Machine-learning estimates for materials that may not exist (not calculations)

tetragonal K3MnBr5 (space group I4/mcm)
functional: ML-HSE06
electronic part of the relative permittivity (εel): 2.77

orthorhombic KNaMgGeO4 (space group Pca2_1)
functional: ML-r²SCAN
electronic part of the relative permittivity (εel): 2.62

rhombohedral Ba3LaInSe6 (space group R-3c)
functional: ML-r2SCAN and r2SCAN+rVV10
electronic part of the relative permittivity (εel): 6.12

monoclinic K6HfThSi3O13 (space group P2_1)
functional: ML-r²SCAN
electronic part of the relative permittivity (εel): 2.80

K2Pb3I8 (space group C2/m)
functional: ML-HSE06
electronic part of the relative permittivity (εel): 4.16

CsNa2HoSnF8 (space group P21/c)
functional: ML-r²SCAN
electronic part of the relative permittivity (εel): 2.34

orthorhombic SrCaZnAsP (space group Cmc2_1)
functional: ML-HSE06
electronic part of the relative permittivity (εel): 8.4

triclinic GdVGa2CoCuO8 (space group P-1)
functional: ML-HSE06
electronic part of the relative permittivity (εel): 4.52